Output of a DFT surrogate for real and hypothetical materials

formula & space group & method & result \\
\hline
Ba3Mn3Ni2Ag3Te10 & P3m1 & ML-r²SCAN+rVV10 & highest phonon frequency 215 cm-1 \\
cubic CuMn₂Te₄ & Fd3̄m, #227 & ML-r²SCAN+rVV10 & vibrational free energy (298 K) -48 meV/atom \\
Pt(100)/Hf₂Ge(112) junction, coincidence cell 3 & - & ML-r²SCAN+rVV10 & contact potential 2.08 eV \\
monoclinic Cs₃PdO(CO₃)(O₂)₂ & Cm, #8 & ML-r2SCAN & predicted least direct gap 0.60 eV \\